Crystal & Symmetry & Case & Functional & Result \\
\hline
Zr$_{8}$N$_{4}$O$_{3}$ & C2/m & - & ML-r2SCAN & elastic constant C$_{11}$ 360 GPa \\
KPrO2 & R-3m & at 300 K & ML-r2SCAN & ω at 90% κ$_{ph}$ accumulation 171 cm⁻¹ \\
SrBi$_{2}$TiO$_{6}$ & R3 & - & ML-r2SCAN shifted to the HSE06 gap & refractive index at 589 nm 2.4 \\
Y$_{2}$IrPtMg$_{4}$ & Amm2 & - & ML-r2SCAN & Debye temperature T$_{D}$ 264 K \\
Sr$_{2}$CaAu$_{4}$Si$_{3}$ & P6$_{3}$mc & - & ML-r2SCAN & negative of the ratio of the real to the imaginary part of the permittivity at 633 nm 0.2 \\
tetragonal CuMnAs(100)/bcc W(111) stack & - & - & ML-r2SCAN+rVV10 & work function difference (film minus the substrate) 0.0 eV \\
La$_{6}$SnGe$_{2}$ & Immm & - & ML-r2SCAN & magnetic moment 0.07 μ_B/atom \\
ZnP & P-1 & - & ML-r2SCAN & F$_{vib}$(1000 K) -354 meV/atom \\